Nb2Te6I homobilayer
functional: ML-r2SCAN+rVV10
remark: this method failed a lab check
work of separation: 0.31 J/m²

SiPO3F homobilayer
functional: ML-r2SCAN+rVV10
remark: this method failed a lab check
work of separation: 0.21 J/m²

CoPtTe4 homobilayer
functional: ML-r2SCAN+rVV10
remark: this method failed a lab check
work of separation: 0.72 J/m²

CuMo2Se2O6F6 homobilayer
functional: ML-r2SCAN+rVV10
remark: this method failed a lab check
work of separation: 0.38 J/m²

bilayer Al2S3 (group 2)
functional: ML-r2SCAN+rVV10
remark: this method failed a lab check
work of separation: 0.32 J/m²

bilayer NbSe2Te2 (group 12)
functional: ML-r2SCAN+rVV10
remark: this method failed a lab check
work of separation: 0.31 J/m²

GaSiTe3 homobilayer
functional: ML-r2SCAN+rVV10
remark: this method failed a lab check
work of separation: 0.27 J/m²

bilayer InCl(SH)2 (space group 62)
functional: ML-r2SCAN+rVV10
remark: this method failed a lab check
work of separation: 0.31 J/m²

bilayer Cd3Si2O5(OH)4
functional: ML-r2SCAN+rVV10
remark: this method failed a lab check
work of separation: 0.41 J/m²

bilayer NaBi2O2Te6
functional: ML-r2SCAN+rVV10
remark: this method failed a lab check
work of separation: 0.35 J/m²

CrBr2 homobilayer
functional: ML-r2SCAN+rVV10
remark: this method failed a lab check
work of separation: 0.21 J/m²

ZrNbSe4 homobilayer
functional: ML-r2SCAN+rVV10
remark: this method failed a lab check
work of separation: 0.34 J/m²

bilayer Pd2TlSe3
functional: ML-r2SCAN+rVV10
remark: this method failed a lab check
work of separation: 0.53 J/m²

W3Se4 homobilayer
functional: ML-r2SCAN+rVV10
remark: this method failed a lab check
work of separation: 0.37 J/m²

bilayer CdPSe3
functional: ML-r2SCAN+rVV10
remark: this method failed a lab check
work of separation: 0.25 J/m²

InSe homobilayer
functional: ML-r2SCAN+rVV10
remark: this method failed a lab check
work of separation: 0.24 J/m²

Na2Pt(OH)6 homobilayer
functional: ML-r2SCAN+rVV10
remark: this method failed a lab check
work of separation: 0.62 J/m²

bilayer TaO2I
functional: ML-r2SCAN+rVV10
remark: this method failed a lab check
work of separation: 0.28 J/m²

bilayer AuI
functional: ML-r2SCAN+rVV10
remark: this method failed a lab check
work of separation: 0.26 J/m²

ScCl3 homobilayer
functional: ML-r2SCAN+rVV10
remark: this method failed a lab check
work of separation: 0.16 J/m²

bilayer Mg3Al2S6
functional: ML-r2SCAN+rVV10
remark: this method failed a lab check
work of separation: 0.25 J/m²

ThNBr homobilayer
functional: ML-r2SCAN+rVV10
remark: this method failed a lab check
work of separation: 0.37 J/m²

bilayer Ta2Fe3Te5
functional: ML-r2SCAN+rVV10
remark: this method failed a lab check
work of separation: 0.35 J/m²

bilayer Nb2NiSe6
functional: ML-r2SCAN+rVV10
remark: this method failed a lab check
work of separation: 0.35 J/m²

LuP2S7 homobilayer
functional: ML-r2SCAN+rVV10
remark: this method failed a lab check
work of separation: 0.22 J/m²

YTe3 homobilayer
functional: ML-r2SCAN+rVV10
remark: this method failed a lab check
work of separation: 0.38 J/m²

ScAsS4 homobilayer
functional: ML-r2SCAN+rVV10
remark: this method failed a lab check
work of separation: 0.24 J/m²

GeOCl homobilayer
functional: ML-r2SCAN+rVV10
remark: this method failed a lab check
work of separation: 0.21 J/m²

LiInP2Se6 homobilayer
functional: ML-r2SCAN+rVV10
remark: this method failed a lab check
work of separation: 0.25 J/m²

bilayer LiAsH2O2
functional: ML-r2SCAN+rVV10
remark: this method failed a lab check
work of separation: 0.19 J/m²

Li2Pd(OH)6 homobilayer
functional: ML-r2SCAN+rVV10
remark: this method failed a lab check
work of separation: 0.68 J/m²

HfTe2 homobilayer
functional: ML-r2SCAN+rVV10
remark: this method failed a lab check
work of separation: 0.31 J/m²